Machine-learned estimates follow: all values approximate what the named method would give, and none is a calculation or measurement. Some random noise has been added.

Here the association energy (isolated defects minus complex) for neutral defects for the Cd_Ge–W_i pair in quartz-type germanium dioxide is given by ML-estimated HSE06 as 7.3 eV.
According to ML-estimated r²SCAN, the best-site segregation energy (interface minus semiconductor interior) for substitutional Se on the Si site at an interface site in the Ta (bcc)/SiGe(001) stack (remark: an idealized interface) equals -2.3 eV.
Method: ML-estimated HSE06; property: pair binding energy (neutral defects, > 0 is attractive); structure: an Al-on-Ge substitution neighboring a W-on-Si substitution (Al<sub>Ge</sub>–W<sub>Si</sub>) in zincblende SiGe (ordered alloy phase); value: 0.0 eV.
As for a single S interstitial added to the vacancy-centred Sb3V cluster in Ge (germanium) (remark: all defects neutral), the incremental interstitial binding energy with ML-estimated HSE06 comes out at about 1.4 eV.
The value we adopt for the ML-estimated r²SCAN film-substrate work of separation (including relaxation, with the impurity remaining on the surface where it is more stable) of Ni(001) in contact with TiN(001) (rock salt type) across an interface containing 6.2 Cl atoms per square nanometre (remark: not checked against measurements) is 0.4 J/m².
The value we adopt for the ML-estimated r²SCAN best-site segregation energy (interface minus semiconductor interior) of the Co_i defect at the buried interface of NiGa-covered Si(001) (remark: an idealized interface) is -1.8 eV.
System: CuPd(110)/RuO2(100) (rutile type) with 1/4 ML of O between film and substrate (remark: not checked against measurements); functional: ML-estimated r²SCAN; film-substrate work of separation (including relaxation, with the impurity remaining on the surface where it is more stable): 1.62 J/m².
ML-estimated r²SCAN puts the segregation energy (negative when the best interface site is more stable than a site inside the semiconductor) for the Ru interstitial at the Si(001) face beneath a layer of TiNi2Ga (remark: an idealized interface) at -2.50 eV.
[ML-estimated r²SCAN] The relaxed adhesion energy (work per area to split the interface, minimized over which surface keeps the impurity) for In(101)/Ti5Si3(10-10) (Mn5Si3 type) with 1.1e15 F atoms per square centimetre between film and substrate (remark: not checked against measurements) is about 0.18 J/m².
Checked the ML-estimated HSE06 E<sub>bind</sub> for neutral defects (positive means attraction) for gold incorporated on the zirconium sublattice complexed with germanium incorporated on the hafnium sublattice in ordered Hf<sub>0.5</sub>Zr<sub>0.5</sub>O<sub>2</sub> (Pc, an ordered alloy) and got about 0.1 eV.
With exchange and correlation described by ML-estimated r2SCAN+rVV10, the interfacial work of separation for a film of Au(001) on VB(111) (CrB type) with 3.8 atoms/nm² of H at the interface (remark: this method has passed no lab check, and failed one on pairs that react) is 2.4 J/m².
The ML-estimated r²SCAN relaxed work of separation for Ta(110) deposited over Al impurities at 4.0e14 cm⁻² on Nb2O5(111) (B-type pentoxide type) (remark: not checked against measurements) is about 2.0 J/m².
What does ML-estimated r²SCAN give for the film-substrate work of separation (including relaxation, with the impurity remaining on the surface where it is more stable) of the interface between Ta(110) and Ni2Si(100) (Co2Si type) containing 3.9 atoms of Mn per square nanometre (remark: not checked against measurements)? 4.4 J/m².
In the ML-estimated r²SCAN description of the Ag(001)/Ti-terminated Ti2SC(0001) (211 MAX type) junction incorporating an amount of S equivalent to 3/4 ML (remark: not checked against measurements), the work of separation after relaxation is 0.69 J/m².
In this work, the E_b for neutral pair from neutral constituents (positive = bound) for the titanium-indium pair (Ti_Ge–In_Ge) in α-Ge at the ML-estimated HSE06 level is -0.13 eV.
The segregation energy (final minus initial energy as the dopant leaves the semiconductor interior for the best interface site) obtained with ML-estimated r²SCAN for an interstitial C atom where Rh meets SiGe(001) (remark: an idealized interface) is -1.45 eV.
According to ML-estimated HSE06, the binding energy of the complex for neutral defects (positive if bound) for a Fe(Si)-Zn(Si) pair in zinc-blende Si0.5Ge0.5 (ordered alloy) equals about 0.5 eV.
